Surrogate-model predictions

When Fm-3m LaSb(100) on Fm-3m Na2Se(110) is calculated with ML-estimated r2SCAN+rVV10 (remark: this method failed a lab check: work of separation), the work of separation is 0.75 J/m². When Pnma Ni2Si(100) on Pm-3n Mo3Ga(110) is calculated with ML-estimated r2SCAN+rVV10, the work of separation is 4.49 J/m².